Estimates for ideal, clean interfaces

compound	functional	remark	work of separation W_sep [J m⁻²]
P42/mnm IrO2(100) on I41/amd Sn(100)	ML-r2SCAN+rVV10	-	2.18
Cu15Si4(110) [I-43d]/Ga2AsP(100) [P-4m2] [zincblende (110)] interface	ML-r2SCAN+rVV10	this method failed a lab check: work of separation	1.64